Lu3NiO6 (space group R-3) (at 300 K) was studied in ML-r²SCAN+U, where its κ_lat without phonon-isotope scattering equals 7.6 W m⁻¹ K⁻¹. Within ML-DFT (r2SCAN), huntite-type YSc₃(BO₃)₄ (300 K) is found to have a κ_lat without phonon-isotope scattering of 3.5 W m⁻¹ K⁻¹. HgInGaTe₄ (space group P2₁2₁2₁) was studied in ML-r²SCAN+rVV10, where its average LTC at room temperature excluding isotope scattering, from r2SCAN Boltzmann transport calculations equals 1.03 W m⁻¹ K⁻¹. La2Ti2Ni5GeO14 (space group C2/c) (at 300 K) was studied in ML-r²SCAN+U, where its κ_lat without phonon-isotope scattering equals 3.3 W m⁻¹ K⁻¹. BaY₂F₈ (space group C2/m) (300 K) was studied in ML-DFT (r2SCAN), where its κ_lat without phonon-isotope scattering equals 2.78 W m⁻¹ K⁻¹. Within ML-r²SCAN+D4, ordered Ga₀.₅In₀.₅SiSe (space group P3̄m1) (temperature: 300) is found to have an average LTC at room temperature excluding isotope scattering, from r2SCAN Boltzmann transport calculations of 14.8 W m⁻¹ K⁻¹. Si₂Se₃ (space group Pm) (300 K) was studied in ML-r²SCAN+rVV10, where its κ_lat without phonon-isotope scattering equals 2.04 W m⁻¹ K⁻¹. Within ML-DFT (r2SCAN), C₁₁H₂₀N₂O (space group P2₁) is found to have an average LTC at room temperature excluding isotope scattering, from r2SCAN Boltzmann transport calculations of 1.40 W m⁻¹ K⁻¹. Within ML-r²SCAN+rVV10, Be₂CdTeSe₂ (space group Fm3̄m) is found to have an average LTC at room temperature excluding isotope scattering, from r2SCAN Boltzmann transport calculations of 6.4 W m⁻¹ K⁻¹. LiMgAlF₆ (space group P312) (300 K) was studied in ML-DFT (r2SCAN), where its κ_lat without phonon-isotope scattering equals 7.8 W m⁻¹ K⁻¹. Within ML-DFT (r2SCAN), YSc(NbO₄)₂ (space group C2/m) (300 K) is found to have a κ_lat without phonon-isotope scattering of 4.9 W m⁻¹ K⁻¹. NaLi₃TiTeSe₃ (space group R3m) (300 K) was studied in ML-r²SCAN+rVV10, where its κ_lat without phonon-isotope scattering equals 1.81 W m⁻¹ K⁻¹.